compound & space group & case & theory & remark & result \\
\hline
KTe10Ti5 & P-1 & - & ML-r²SCAN+rVV10 & - & cohesive energy per atom 4.07 eV atom⁻¹ \\
Zn2Mn3O8 & P63/m & at 300 K & ML-r²SCAN+U & - & v$_{median}$ of heat-carrying phonons 3.58 km/s \\
SrZr$_5$N$_6$ & P2/m, #10 & - & ML-r2SCAN meta-GGA & - & Im ε$_{inter}$ at ħω = 0.5 eV 55 \\
SiOS & I212121 & - & ML-r2SCAN meta-GGA & - & elastic modulus (E) 60 GPa \\
MgInAlSe$_4$ & I-4, #82 & - & ML-r²SCAN+rVV10 & - & highest long-wavelength LO phonon frequency ω$_{LO}$ 388 cm-1 \\
Sr$_4$Y$_4$Ag$_4$Te$_8$Se$_3$S & P-1, #2 & - & ML-r²SCAN+rVV10 and r²SCAN & - & highest polar LO phonon frequency 258 cm-1 \\
CsNaGeF$_6$ & P1, #1 & at 300 K & ML-r2SCAN meta-GGA & - & κ$_{ph}$ with boundary scattering for 100 nm grains 0.61 W m-1 K-1 \\
LiMnVO$_4$ & P4$_1$22, #91 & - & ML-r²SCAN+U and HSE06 & - & ionic permittivity 10.9 \\
Hf3TiC & Cmcm & - & ML-r2SCAN meta-GGA & - & V/N 17.8 Å3/atom \\
Ti$_2$Ir$_3$In$_2$ & R-3m, #166 & - & ML-r2SCAN meta-GGA & - & Im ε$_{inter}$ at ħω = 1 eV 18.8 \\
Ga$_2$AlAsS$_3$ & Cm, #8 & point defect Vac$_{Al}$ & ML-DD-RSH-CAM & further charges may be stable & trap depth E$_c$ − E$_t$ (0/−1) 1.53 eV \\
GaGe2Si & I-42d & - & ML-r2SCAN meta-GGA & - & light transmittance τ$_v$ of a 10 nm layer 67.7 % \\
Y$_2$Au$_4$AlSn$_3$ & P-4m2, #115 & - & ML-r2SCAN meta-GGA & - & R at λ = 450 nm 54.9 % \\
Fr$_2$ZnCl$_2$F$_2$ & I4/mmm, #139 & - & ML-r²SCAN+rVV10 shifted to the HSE06 gap & - & refractive index n (λ = 589 nm) 1.73 \\
BaTl3Al5 & Cmcm & - & ML-r2SCAN meta-GGA & - & R at λ = 650 nm 68.0 % \\
NbAlFeMo & P-4, #81 & - & ML-r2SCAN meta-GGA & - & site magnetic moment (max.) 2.26 μB \\